Estimates, from a fitted model

For each compound: ML-estimated formation enthalpy [eV/atom]; ML-estimated modulus of compression [gigapascals]; ML-estimated room-temperature thermal conductivity [W/(cm K)]
Tl$_5$S$_3$, -0.33 19.3 0.0074
Ho$_2$SnS$_5$, -1.6 84 0.0140
CaCu$_2$, -0.13 64 0.83
Nb$_4$Ga$_3$, -0.35 166 0.194
SbHO$_2$, -1.2 26.8 0.0235
CoAu$_2$, 0.09 168 0.51
LiTa$_2$SeF$_{15}$, -2.8 17.2 0.0087
Zn$_2$FeF$_6$, -2.6 103 0.0317
Sr2MgP2, -1.2 47.4 0.0209
Ta$_3$O$_4$, -2.5 226 0.055
V$_5$Ga$_3$, -0.26 149 0.060
MgMoH$_{12}$O$_{10}$, -1.3 24.5 0.0160
Sm$_2$Hf$_2$O$_7$, -3.8 175 0.0196
Co$_3$BiSeBr$_7$, -0.64 17.3 0.0062
BaTl, -0.51 24.0 0.130
RbP3 (I4/mcm), -0.33 13.2 0.0189
La$_2$Te$_2$S$_7$, -1.2 40.9 0.0110
Tl(NaF)$_2$, -2.2 34.8 0.084
LiAgS, -0.78 54 0.0116
Hf$_2$FeNi, -0.39 147 0.161
CaTe$_2$, -1.2 38.6 0.0166
ZrN0.5488C0.0112, -1.5 172 0.187
Zr$_5$Mg$_3$, -0.06 71 0.149
Lu$_3$O$_{16}$P$_3$Sn$_2$, -3.0 133 0.0375
Ce5Mo3, -0.04 51 0.050
orthorhombic LiH$_2$F$_3$ (P2$_1$2$_1$2$_1$), -2.2 19.5 0.0280
Ba$_3$Tl, -0.32 15.2 0.0238
LaO2, -3.3 146 0.060
Cs$_4$Ag$_2$SeS$_2$, -1.0 16.4 0.00492
AsMg, -0.59 54 0.0234
cesium hexachlororuthenate, -1.5 11.8 0.0073
CsSn2I5, -0.8 12.0 0.00368